# Learned estimates of DFT results for real and hypothetical materials (not first-principles results)

Pb4MgSeO4 [I4/m] | ML-r²SCAN, of the electrons alone, at long wavelengths | refractive index 2.66
Lu2Si4O11 [P6122] | ML-HSE06 hybrid DFT | refractive index 1.635
Y2Zn2O5 [Fdd2] | ML-HSE06 hybrid DFT | refractive index 1.90
Ba3Ta2O8 [R-3m] | ML-r²SCAN, of the electrons alone, at long wavelengths | refractive index 1.86
palmierite-type strontium orthovanadate | ML-r²SCAN, of the electrons alone, at long wavelengths | refractive index 1.91
Mg5In5FeO14 [C2/c] | ML-HSE06 hybrid DFT | refractive index 1.90
Cu2InAlSe4 [I-42m] | ML-r2SCAN meta-GGA | refractive index 2.96
Ac3Gd3Ta2O14 [C2/c] | ML-HSE06 hybrid DFT | refractive index 2.03
ZnGeF4 [P-1] | ML-r²SCAN, of the electrons alone, at long wavelengths | refractive index 1.662
HoSBr [Pmmn] | ML-r²SCAN and r²SCAN+rVV10 | refractive index 2.09
Ra4Hf3ZrCd2O14 [Amm2] | ML-HSE06 hybrid DFT | refractive index 2.04
W3O6(BO3)2 [P-3] | ML-r²SCAN, of the electrons alone, at long wavelengths | refractive index 2.12
Ba2Sr2As2O [I4/mmm] | ML-r²SCAN and r²SCAN+rVV10 | refractive index 2.68
CsBaCr3F12 [C2/c] | ML-r²SCAN+U and HSE06 | refractive index 1.505
Y2InSbO7 [Imma] | ML-HSE06 hybrid DFT | refractive index 1.95
CdCoF6 [P-1] | ML-r²SCAN+U and HSE06 | refractive index 1.69
Na3SrS4 [P-43m] | ML-r2SCAN meta-GGA | refractive index 1.91
BT2 [Cmmm] | ML-r²SCAN, of the electrons alone, at long wavelengths | refractive index 2.28
BeSnAsP [Cm] | ML-r2SCAN meta-GGA | refractive index 3.25
Zn2GeS4 [I-42m] | ML-r2SCAN meta-GGA | refractive index 2.32
HfNb(PO4)3 [R3c] | ML-HSE06 hybrid DFT | refractive index 1.71
BeMoO4 [P2/c] | ML-r²SCANh, of the electrons alone, at long wavelengths | refractive index 2.19
Ge(CO3)2 [Pa-3] | ML-r²SCAN+U and HSE06 | refractive index 1.619
potassium antimony hexafluoride [R-3] | ML-r2SCAN meta-GGA | refractive index 1.401
lithium cobalt orthosilicate [Pna21] | ML-HSE06, on the structure from r²SCAN+U, of the electrons alone, at long wavelengths | refractive index 1.69
Mn3AgBPdCl7F5 [P3] | ML-HSE06 hybrid DFT | refractive index 1.77
LuYAl2O6 [Pmn21] | ML-r²SCAN, of the electrons alone, at long wavelengths | refractive index 1.96
GeS [Pmmn] | ML-HSE06 hybrid DFT | refractive index 4.27
SnMo2O8 [Pmn21] | ML-HSE06 hybrid DFT | refractive index 1.88
CaNiF5 [C2/c] | ML-HSE06 hybrid DFT | refractive index 1.527
YAlO2Se [P21/m] | ML-HSE06 hybrid DFT | refractive index 2.13
RaMnO3 [P63cm] | ML-r²SCAN+U and HSE06 | refractive index 2.14